We used a machine-learned model to estimate what the named method would give for every value below; these are not calculations or measurements. Some random noise has been added.

For the C_O substitutional defect and Mn on the Sn sublattice in adjacent positions in the SnO (P4/nmm) lattice, we find the estimated HSE06 neutral-pair binding energy (positive when the pair is more stable than its separate neutral parts) to be 1.79 eV.
Checked the estimated r2SCAN segregation energy (negative when the best interface site is more stable than a site inside the semiconductor) for the Rh2Sn/Si(111) heterointerface hosting C on a host lattice site (remark: an idealized interface) and got -0.8 eV.
[estimated r2SCAN+rVV10] The work of adhesion (energy per area to part the interface into relaxed surfaces, leaving the impurity where the energy is lower) for the Ag(001)/corundum-type In2O3(0001) stack with 1.1e15 O atoms per square centimetre between the layers (remark: this method failed a lab check: a work of adhesion's change between two substrates) is 1.07 J/m².
Within the estimated HSE06 approximation, the pair binding energy (neutral charge states, negative if unbound) for the 1NN complex of a substitutional Pt atom with an extra N atom between lattice sites in silicon takes the value 1.1 eV.
The estimated r2SCAN data give the relaxed film-substrate work of separation for Ag(001)/ζ-Fe2N-type Mo2C(111) with 6.1e14 Ti atoms per square centimetre between film and substrate (remark: not checked against measurements) as 2.6 J/m².
The estimated r2SCAN+rVV10 value of the separation energy per unit area (after relaxation, impurity kept on the side that minimizes the energy) for the Pt(001)/Hf-ended orthorhombic perovskite-type SrHfO3(010) boundary decorated with H at 3/4 monolayer coverage (remark: this method failed a lab check: a work of adhesion's change between two substrates) is 0.94 J/m2.
